ML-r2SCAN+rVV10 gives the (01-12) surface of Bi8Te3 [R-3m] a workfunction of 4.2 eV.
ML-r2SCAN+rVV10 predicts that amorphous Si80Ta10Co8La2 oxynitride with 38% N (remark: a learned potential made the glass) has a formation energy per atom (E_form) of -2.1 eV per atom.
ML-DD-RSH-CAM predicts that F on S's site in AlS3 [P-1] (remark: further charges may be stable) has a (1+/0) donor level above the valence band of 0.7 eV.
ML-r2SCAN+rVV10 with HSE06 band edges predicts that a bcc Ta (110) contact to cubic AlP (110) (remark: this method failed a lab check) has a Schottky barrier Φn of 0.5 eV.
ML-r2SCAN with HSE06 band edges gives La2Sb on AlGaN2(000-1) (remark: this method failed a lab check) a Schottky barrier Φn of 2.1 eV.
an ML model of a dielectric-dependent hybrid+SOC predicts that the LaSc0.25Ga0.75O3/SrSnO3 heterojunction grown on Sr0.5Pb0.5SnO3(001) (remark: this method failed a lab check) has a ΔEc (SrSnO3 relative to LaGa0.75Sc0.25O3) of -2.6 eV.
ML-r2SCAN with HSE06 band edges predicts that the V2C–H-terminated diamond (110) interface (remark: this method failed a lab check) has a Schottky barrier Φn of 4.9 eV.
ML-r2SCAN, from the Fermi surface predicts that Y4GaN3 [No. 194] has a direction-averaged plasma frequency of 3.5 eV.
ML-r2SCAN with HSE06 band edges predicts that the GdSi2–GaN (000-1) interface (remark: this method failed a lab check; 4f levels left out) has a Schottky barrier Φn of 0.7 eV.
ML-HSE06 gives amorphous Sb-S (37 at.% S, balance Sb) (remark: a learned potential made the glass) a predicted E_gap (excl. tail states) of 1.4 eV.
ML-r2SCAN+U gives CaMg3Zn4F16 [No. 119] (remark: without LO-TO splitting) a highest phonon wavenumber at q = 0 (without LO–TO splitting) of 534 cm^-1.
an ML model of a dielectric-dependent hybrid+SOC predicts that the SrTiO3/Pb0.5Sr0.5HfO3 heterojunction grown on KNbO3(001) (remark: this method failed a lab check) has a ΔEc (Sr0.5Pb0.5HfO3 relative to SrTiO3) of 1.0 eV.
ML-r²SCAN predicts that Ti6RhZn5 [No. 71] has a shear modulus of 51 GPa.
ML-r2SCAN+U gives La2FeVO6 [No. 2] an electron effective mass of 4 m_0.
ML-HSE06 gives MgGeN2 [No. 58] a predicted band gap of 3.8 eV.
ML-r2SCAN and r2SCAN+rVV10 predicts that KNaCu6S4 [R-3m] has an ε(0) of 9.